Estimates, from a fitted model

For each compound: ML-estimated fundamental band gap [eV]; ML-estimated formation enthalpy [eV/atom]; ML-estimated melting temperature T_m [kelvins]
K1.98Rb0.02PdC2: 2.60, -0.04, 1094
RbKVSe4Ag: 1.40, -0.89, 930
lithium terbium selenide (LiTbSe2): 2.58, -1.91, 1662
orthorhombic calcium strontium cobalt nitride (Ca2.99Sr0.01CoN3) (Cmcm): 0.84, -0.82, 1548
ZrBr2 (C2/m): 1.08, -1.53, 1154
Sr2PdO2.85Ta0.15: 1.27, -2.44, 1905
KAu(BrO3)4: 2.81, -0.21, 501
NaTlS1.96Se0.04: 2.11, -0.69, 838